Estimated by a model fitted to DFT

| formula | space group | system | functional | remark | result |
|---|---|---|---|---|---|
| sinoite (Si2N2O) | - | defect pair of vanadium at an interstitial site and fluorine on the oxygen site | estimated hybrid DFT (HSE06) | shallow levels aren't counted | ε(+3/+2) − E_v 1.38 eV |
| baddeleyite-type HfO2 | - | (K_{i}–Si_{Hf}) defect complex | ML-hybrid DFT (HSE06) | shallow levels aren't counted | ε(+1/0) − E_v 4.53 eV |
| bixbyite In2O3 | Ia-3 | Ta on In's site next to interstitial F | surrogate hybrid DFT (HSE06) | shallow levels aren't counted | ε(+2/+1) − E_v 0.31 eV |
| monoclinic ZrO2 | P21/c | (V_{Zr}–V_{Zr}) defect complex | ML-estimated hybrid DFT (HSE06) | shallow levels aren't counted | ε(-1/-2) − E_v 1.79 eV |
| low quartz (SiO2) | - | (Zn_{Si}–P_{Si}) defect complex | estimated hybrid DFT (HSE06) | shallow levels aren't counted | ε(+1/0) − E_v 0.86 eV |
| 4H-SiC | - | (O_{Si}–Ga_{Si}) defect complex | ML-hybrid DFT (HSE06) | shallow levels aren't counted | ε(+1/0) − E_v 1.14 eV |
| wurtzite GaN | - | (H_{i}–Ta_{Ga}) defect complex | ML-hybrid DFT (HSE06) | shallow levels aren't counted | ε(+3/+1) − E_v 1.63 eV |
| rutile GeO2 | P42/mnm | (H_{i}–La_{Ge}) defect complex | ML-hybrid DFT (HSE06) | shallow levels aren't counted | ε(+1/0) − E_v 0.56 eV |
| wurtzite AlN | P63mc | (Lu_{Al}–C_{N}) defect complex | estimated hybrid DFT (HSE06) | shallow levels aren't counted | ε(+3/+1) − E_v 0.6 eV |
| β-Si3N4 | - | (V_{Si}–Ta_{Si}) defect complex | surrogate hybrid DFT (HSE06) | shallow levels aren't counted | ε(-2/-3) − E_v 2.72 eV |
| diamond cubic Si | - | (K_{i}–Se_{Si}) defect complex | ML-estimated hybrid DFT (HSE06) | shallow levels aren't counted | ε(+3/+2) − E_v 0.01 eV |
| rutile TiO2 | P42/mnm | (Be_{Ti}–As_{O}) defect complex | ML-predicted hybrid DFT (HSE06) | shallow levels aren't counted | ε(+5/+3) − E_v 1.14 eV |
| 2H-WSe2 | - | (Sr_{W}–Sc_{W}) defect complex | surrogate hybrid DFT (HSE06) | shallow levels aren't counted | ε(-1/-2) − E_v 0.94 eV |
| cubic Y2O3 | Ia-3 | Si on Y's site next to interstitial Mn | ML-estimated hybrid DFT (HSE06) | shallow levels aren't counted | ε(+4/+3) − E_v 1.57 eV |
| cubic GaAs | - | (F_{i}–Mg_{Ga}) defect complex | ML-predicted hybrid DFT (HSE06) | shallow levels aren't counted | ε(0/-2) − E_v 0.57 eV |